The numbers that follow are not calculations or measurements: all are machine-learned estimates of what the specified method would give. Some random noise has been added.

The surrogate r2SCAN segregation energy per atom (most stable interface position minus a position inside the semiconductor) for the Cu_i defect at the buried interface of V2C-covered Si(001) (remark: an idealized interface) is about -1.4 eV.
When the Ge-on-Si substitution at the interface between amorphous SiO1.22N0.52 and Si(001) (remark: an idealized interface; a learned potential made the glass) is treated with surrogate r2SCAN, the interfacial segregation energy (energy at the preferred interface site, taking the semiconductor interior as zero) is 0.4 eV.
Result for an interstitial Fe atom at the buried interface of amorphous Ta0.9Nb0.1O2.5-covered Si(001) (remark: an idealized interface; a learned potential made the glass), surrogate r2SCAN level, bulk-to-interface transfer energy (dopant energy at the best interface site minus that in the semiconductor): -0.7 eV.
At the surrogate HSE06 level, the pair dissociation energy (energy needed to split the neutral pair into isolated neutral defects) for Ti at a site normally held by Si next to a single Mo interstitial in Si (Fd-3m) is 1.61 eV.
